ML-DFT-r2SCAN gives a neutral calcium-site vacancy in Ca$_{2}$Mn$_{6}$Sn$_{4}$IrPt$_{21}$ (Cm) (Ca-rich) an E$_{form}$ of 3.80 eV. ML-DFT-r2SCAN gives a neutral oxygen-site vacancy in Sr$_{2}$YTaO$_{6}$ (I4/m) (O-rich) an E$_{form}$ of 7.09 eV. ML-DFT-r2SCAN gives a neutral ruthenium-site vacancy in La$_{2}$RuIr$_{3}$Si$_{4}$ (P-4m2) (Ru-rich) an E$_{form}$ of 2.32 eV. ML-DFT-r2SCAN gives a neutral Se vacancy in CaAgScSe3 (Cmcm) (Se-rich) an E$_{form}$ of 1.97 eV. ML-r2SCAN+rVV10 predicts that a neutral zinc-site vacancy in MgZnSb$_{2}$ (Pca2$_{1}$) (Zn-rich) has an E$_{form}$ of 0.73 eV. ML-DFT-r2SCAN gives a neutral tellurium-site vacancy in Sr$_{2}$GeTe$_{4}$ (P2$_{1}$/m) (Te-rich) an E$_{form}$ of 0.90 eV. ML-r2SCAN+rVV10 predicts that a neutral tellurium-site vacancy in KAcTe$_{2}$ (P6$_{3}$/mmc) (Te-rich) has an E$_{form}$ of 4.55 eV. ML-DFT-r2SCAN gives a neutral oxygen-site vacancy in HfGe$_{2}$O$_{6}$ (C2/c) (O-rich) an E$_{form}$ of 3.38 eV. ML-DFT-r2SCAN gives a neutral tin-site vacancy in GaSn$_{2}$O$_{3}$ (C2/m) (Sn-rich) an E$_{form}$ of 0.92 eV. ML-DFT-r2SCAN gives a neutral cesium-site vacancy in CsScMo$_{2}$O$_{8}$ (P2/c) (Cs-rich) an E$_{form}$ of 6.03 eV. ML-DFT-r2SCAN gives a neutral vanadium-site vacancy in V$_{2}$C (P-3m1) (V-rich) an E$_{form}$ of 4.87 eV. ML-DFT-r2SCAN predicts that a neutral O vacancy in FeGa2O4 (Imma) (O-rich) has an E$_{form}$ of 4.48 eV.